compound; theory; remark; estimated gap with tail states [eV]
glassy Ga0.89Hf0.11O0.81N0.497; ML-DFT-HSE06; a learned potential made the glass; 3.21
amorphous La62Al24Si14 oxide; ML-DFT-r2SCAN; a learned potential made the glass; 4.17
amorphous Sr-Si-Ti-O-N (cation ratio Sr:Si:Ti = 53:44:3, N/(N+O) = 0.27); ML-DFT-HSE06; a learned potential made the glass; 3.73
amorphous La59Ti21Si20 oxide; ML-DFT-r2SCAN; a learned potential made the glass; 3.74